Crystal & Symmetry & System & Functional & Remark & Result \\
\hline
Pb$_5$TeTi$_4$O$_{15}$ & P4, no. 75 & - & ML-r2SCAN+rVV10 & - & G-modulus 56 GPa \\
Al2Ag2Te3S & P21/c & - & ML-r²SCAN & - & clamped-ion permittivity ε$_∞$ computed with the r2SCAN functional 7.00 \\
GeBeBr$_4$ & I4$_1$cd, no. 110 & - & ML-r²SCAN & - & estimated E$_{gap}$ 3.57 eV \\
CrZrSbO$_6$ & P4$_2$nm, no. 102 & - & ML-r2SCAN+U & - & G-modulus 104 GPa \\
MnScAlO4 & Pnma & (112) surface & ML-r²SCAN & - & surface energy σ 1.35 J m⁻² \\
Y$_2$WN$_4$ & Cmmm, no. 65 & (2 0 1) face & an ML model of the study of adsorption in HSE06 (starting from r2SCAN+rVV10's structures) & - & adsorption energy E$_{ads}$ of CO calculated with the HSE06 hybrid functional -1.11 eV \\
BeZn$_7$O$_8$ & Cm, no. 8 & native Be interstitial, growth conditions most conducive to defect formation & ML-r2SCAN with HSE06 band edges & further charges may be stable & defect formation energy at mid-gap 0.63 eV \\
a-Al$_{16}$Ge$_{19}$Sb$_{25}$Se$_{40}$ & - & - & ML-r2SCAN+D3 & a learned potential made the glass & estimated electronic band gap ignoring tail states 1.43 eV \\
ordered Si$_{3.5}$Sn$_{3.5}$PbO$_{16}$ & Fmmm, no. 69 & - & ML-r2SCAN+rVV10 & - & G-modulus 96 GPa \\
NaLuZn$_2$F$_8$ & I422, no. 97 & - & ML-r2SCAN+U & - & G-modulus 31.1 GPa \\
YbSbPb$_2$O$_8$ & P2$_1$/c, no. 14 & - & ML-r²SCAN & - & static dielectric constant κ 17.3 \\
Ta$_2$Co$_3$Si$_3$ & Ibam, no. 72 & (1 1 0) face & ML-r²SCAN & - & work function φ 4.73 eV \\
niobium(V) oxide & C2, no. 5 & - & ML-r²SCAN & - & clamped-ion permittivity ε$_∞$ computed with the r2SCAN functional 5.83 \\
monolayer α-In$_2$Se$_3$ (octahedral In down)/CoSi$_2$(111) & - & - & ML-r2SCAN+rVV10 & - & work of separation without relaxation 1.21 J m⁻² \\
FrNdZnTe3 & P63/mcm & - & ML-r²SCAN & - & bulk elastic modulus 18.8 GPa \\
a-SiO$_2$/a-HfO$_2$ heterostructure with a ternary oxide interlayer of 75 cation% Ti and 25 cation% Cs & - & - & ML-r²SCAN & a learned potential made the glass; this method failed a lab check; the HfO2 is largely crystalline & threshold voltage shift -0.651 V \\
ScSeBr & Pmmn, no. 59 & - & ML-HSE & - & estimated E$_{gap}$ 2.36 eV \\
MnPdTe$_6$ & R$\bar{3}$, no. 148 & - & ML-r²SCAN & - & α$_V$/3 at 300 K 16.9 10⁻⁶/K \\
Hf$_3$Au & P6$_3$/mmc, no. 194 & (30$\bar{3}$1) face & ML-r²SCAN & - & work function φ 3.93 eV \\
monolayer MoTe$_2$/Pt$_3$Sn(111) & - & - & ML-r2SCAN+rVV10 & - & work of separation without relaxation 1.14 J m⁻² \\
Ba$_2$MnSn$_2$As$_6$H$_6$O$_{18}$ & P$\bar{1}$, no. 2 & at a temperature of 300 K & ML-r2SCAN+rVV10 & - & κ$_{lat}$ without phonon-isotope scattering 1.34 W/(m K) \\
ordered Cs$_2$Hf$_{0.5}$Ti$_{0.5}$BeS$_4$ & P2$_1$/c, no. 14 & Be on the Cs site & ML-HSE & further charges may be stable & charge-state transition level (0/−1) referenced to the VBM 2.61 eV \\
monolayer Bi$_2$Se$_3$/Ir(110) & - & - & ML-r2SCAN+rVV10 & - & work of separation without relaxation 3.36 J m⁻² \\
Hg0.1875Cd0.8125Se/InP on ZnTe(001) & - & - & ML-HSE06 + spin-orbit coupling & this method failed a lab check & E$_c$(InP) - E$_c$(Hg$_{0.1875}$Cd$_{0.8125}$Se) 0.41 eV \\